ZrO2-terminated BaZrO₃ (001)/Ru (0001) interface | ML-r2SCAN+rVV10 (remark: this method failed a lab check) | ideal work of separation: 1.4 J m-2
V₂C (110)/Ti (0001) interface | ML-r2SCAN+rVV10 (remark: this method failed a lab check) | ideal work of separation: 4.9 J m-2